Crystal  Space group  System  Functional  Percent of heat-carrying phonon scattering due to four-phonon processes
Zn2TaN3  I-42d  at a temperature of 300 K  ML-r²SCAN  5.51
Na2ZnBr4  Pnma  at a temperature of 300 K  ML-r²SCAN  16.0
MnSr2CoO5  I4/mcm  at a temperature of 300 K  ML-r2SCAN+U  15.0
V5Cu2PbO16  P-1  at a temperature of 300 K  ML-r2SCAN+U  17.4